Estimates for ideal, clean interfaces

formula, method, remark, work of separation W_sep [J m-2]
NiMnSb(100)/zinc gallate (100) stack, ML-predicted r2SCAN+rVV10, this method failed a lab check: work of separation, 2.85
osmium(0001)/lithium(111) stack, ML-predicted r2SCAN+rVV10, -, 2.73
I-4 Ni3P(110) on Fd-3m TiW(100) [bcc (100)], ML-predicted r2SCAN+rVV10, -, 3.94
Pt2Ge3(001)/barium selenide (100) stack, ML-predicted r2SCAN+rVV10, this method failed a lab check: work of separation, 0.72
strontium bismuth tantalate (100)/strontium tungstate (001) stack, ML-predicted r2SCAN+rVV10, -, 1.18
Pt3Ge2(101)/PtIn2(111) stack, ML-predicted r2SCAN+rVV10, -, 1.73
R-3c Ga2O3(01-12) on Fm-3m RbI(110), ML-predicted r2SCAN+rVV10, -, 0.4
trivanadium silicide (110)/Ti2Se(100) stack, ML-predicted r2SCAN+rVV10, -, 3.98
IrGe4(10-11)/PdHg(101) stack, ML-predicted r2SCAN+rVV10, -, 1.85
niobium(110)/bismuth niobate (010) stack, ML-predicted r2SCAN+rVV10, this method failed a lab check: work of separation, 1.88
hexagonal niobium nitride (10-10)/cuprous oxide (110) stack, ML-predicted r2SCAN+rVV10, this method failed a lab check: work of separation, 1.39
InGaSb2(100) [zincblende (110)]/tin selenide (010) [Cmcm] stack, ML-predicted r2SCAN+rVV10, -, 0.36
Ir3Ge7(110)/BaPd(010) stack, ML-predicted r2SCAN+rVV10, -, 1.83
niobium(111)/ruthenium dioxide (100) stack, ML-predicted r2SCAN+rVV10, -, 5.23
P4/mmm CoPt(001) on P4/mmm Ba2Nb5O9(001), ML-predicted r2SCAN+rVV10, -, 1.95
F-43m TiPtGe(110) on Cmcm Sr3Sn2O7(100), ML-predicted r2SCAN+rVV10, -, 1.56